Estimates for ideal, clean interfaces

AlInN2(010) [wurtzite (10-10)] covered by InGaN2(110) [wurtzite (10-10)] | estimated r²SCAN+rVV10 | work of separation W_sep: 3.73 J/m2